About these data: all values are estimated by a machine-learned model of the named method and are neither calculated nor measured. Some random noise has been added.

ML-predicted r2SCAN+rVV10 | the potassium(110)/TaN-terminated tungsten carbide-structured tantalum nitride (10-11) junction incorporating a sheet density of 1.4e15 H atoms per cm² (remark: this method has passed no lab check, and failed one on pairs that react) | relaxed separation work (lower of the values for leaving the impurity on the film or on the substrate) | 1.76 J m-2
Using ML-predicted r2SCAN+rVV10, we find that the separation energy per unit area (after relaxation, impurity kept on the side that minimizes the energy) for molybdenum(110) bonded to tantalum(V) nitride (110) with 0.38 ML of Cl in between (remark: this method failed its lab check) is 0.5 J m-2.
The relaxed separation work for the copper(001)/magnesium fluoride (110) interface with an amount of C equivalent to 1/2 ML (remark: not checked against measurements), according to ML-predicted r2SCAN, is 0.3 J m-2.
With exchange and correlation described by ML-predicted r2SCAN+rVV10, the relaxed separation work for bismuth(0001) deposited over Cr at an areal density of 2.4 nm^-2 on V-terminated vanadium diboride (0001) (remark: this method has passed no lab check, and failed one on pairs that react) is 2.2 J m-2.
Within the ML-predicted r2SCAN approximation, the film-substrate work of separation (including relaxation, with the impurity remaining on the surface where it is more stable) for titanium(0001) on Sr-terminated strontium hafnate (010) with 4.0 O atoms per square nanometre trapped beneath the film (remark: not checked against measurements) takes the value about 1.7 J m-2.
Going by ML-predicted r2SCAN, the relaxed separation work (lower of the values for leaving the impurity on the film or on the substrate) for a film of indium(101) on Al-terminated lithium aluminate (101) with 12.0 atoms of H per square nanometre at the interface (remark: not checked against measurements) should be about 0.0 J m-2.
For the work of adhesion (energy per area to part the interface into relaxed surfaces, leaving the impurity where the energy is lower) for silver(111) on lanthanum oxybromide (001) with O at a coverage of 0.92 ML trapped beneath the film (remark: this method failed a lab check: a work of adhesion's change between two substrates), the ML-predicted r2SCAN+rVV10 value is 0.4 J m-2.
Here the interfacial work of separation for an interface holding a sheet density of 7.4e14 S atoms per cm² between iridium(001) and palladium silicide (0001) (remark: not checked against measurements) is given by ML-predicted r2SCAN as 0.68 J m-2.
The entry for an interface holding Mn at a dose of 6.8e14 cm^-2 between aluminum(111) and β-silicon nitride-structured silicon nitride (10-10) (remark: not checked against measurements) records the ML-predicted r2SCAN relaxed work of separation as about 2.4 J m-2.
For indium(101) on vanadium nitride (001) with B at an areal density of 2.2 nm^-2 trapped beneath the film (remark: not checked against measurements), the relaxed work of separation at the ML-predicted r2SCAN level of theory is 0.93 J m-2.
With exchange and correlation described by ML-predicted r2SCAN+rVV10, the relaxed work of separation (cost per unit area of detaching the film, with the impurity on the more favourable face) for osmium(0001) on ZrO2-terminated barium zirconate (001) with 1.2e15 N atoms per square centimetre trapped beneath the film (remark: this method failed a lab check: a work of adhesion's change between two substrates) is 0.19 J m-2.
Our ML-predicted r2SCAN estimate of the relaxed separation work (lower of the values for leaving the impurity on the film or on the substrate) for tetragonal zirconia-structured zirconia(101) covered first with H at a dose of 4.4e14 cm^-2 and then with copper(111) (remark: not checked against measurements) is about 0.5 J m-2.
The ML-predicted r2SCAN+rVV10 value of the relaxed separation work for the interface between iridium(111) and calcium stannate (001) containing 3/4 ML of Mg (remark: this method failed a lab check: a work of adhesion's change between two substrates) is 3.2 J m-2.
When the CuAu(101)/Ru-terminated ruthenium monosilicide (111) stack with Cl at 12.7 atoms per nm² between the layers (remark: not checked against measurements) is treated with ML-predicted r2SCAN, the relaxed adhesion energy (work per area to split the interface, minimized over which surface keeps the impurity) is 1.2 J m-2.
Turning to magnesium oxide (001) coated with gold(001), with S at a coverage of 0.80 ML at the boundary (remark: not checked against measurements), the ML-predicted r2SCAN relaxed separation work amounts to about 0.52 J m-2.
For a film of nickel monoaluminide (110) on Ta-terminated ditantalum boride (001) with 3.7e14 O atoms per square centimetre at the interface (remark: not checked against measurements), the interfacial work of separation (both surfaces relaxed, impurity retained by the one that binds it more strongly) expected from ML-predicted r2SCAN is 2.1 J m-2.
The predicted relaxed film-substrate work of separation for aluminum(001)/hafnium carbide (110) with H at 4.4 atoms per nm² between film and substrate (remark: not checked against measurements), using ML-predicted r2SCAN, is about 2.5 J m-2.
Entry for the interface between nickel monoaluminide (110) and B-terminated zirconium diboride (0001) containing S impurities at 9.2e14 cm⁻² (remark: this method has passed no lab check, and failed one on pairs that react): ML-predicted r2SCAN+rVV10 relaxed work of separation = about 1.1 J m-2.
